Estimates from a network trained on simulations (not calculations).

We ran ML-DFT-r2SCAN on a pair of Ge_Ti and Ti_Ge antisite defects in TiGeO4 in Cmmm (charge: 0) and found that its energy cost of swapping two nearby atoms is -0.13 eV.